tetragonal AgTi2 in I4/mmm; ML-r²SCAN; daylight through a 10 nm film: 16.8 %